Learned estimates of DFT results for materials that may not exist.

With ML-r²SCAN+rVV10, we obtain for Ba5Ta4O15(0001) with a PbClF(001) overlayer (remark: this method failed a lab check) a work of separation of 0.32 J/m². Calculations on InNbO4(110) with a KCl(100) overlayer with ML-r²SCAN+rVV10 (remark: this method failed a lab check) yield a work of separation of 0.44 J/m².